A fitted model's guesses for known or invented materials (not calculations):

With ML-r2SCAN meta-GGA, we obtain for Sr₂ScRh₇Si₃ (#119) a highest plasma frequency of 3.98 eV.
Calculations on Ag5SbTe6 (C2/m) with ML-r2SCAN+rVV10 yield a highest plasma frequency of 4.47 eV.
Calculations on Sc₄AlBiAu₄ (#12) with ML-r2SCAN+rVV10 yield a highest plasma frequency of 3.23 eV.
Calculations on TiNb₅C₆ (#12) with ML-r2SCAN meta-GGA yield a highest plasma frequency of 6.43 eV.
Calculations on Mn₆Ga₂N (#123) with ML-r2SCAN meta-GGA yield a highest plasma frequency of 3.78 eV.
With ML-r2SCAN meta-GGA, we obtain for Na5Ba2Te2 (P4/nmm) a highest plasma frequency of 2.60 eV.
With ML-r2SCAN meta-GGA, we obtain for Y₂V₃Ga₅Cu₃ (#64) a highest plasma frequency of 2.45 eV.
Calculations on Mg₆GaRh₅ (#71) with ML-r2SCAN meta-GGA yield a highest plasma frequency of 4.89 eV.
With ML-r2SCAN+rVV10, we obtain for Pt₅PSe₂ (#139) a highest plasma frequency of 4.12 eV.
Calculations on CaY₆Mg₅Al₃Ir₅ (#123) with ML-r2SCAN meta-GGA yield a highest plasma frequency of 2.94 eV.
With ML-r2SCAN meta-GGA, we obtain for LaSc₅In₆ (#71) a highest plasma frequency of 3.07 eV.
Calculations on Y₄LuAl₂ (#166) with ML-r2SCAN meta-GGA yield a highest plasma frequency of 2.56 eV.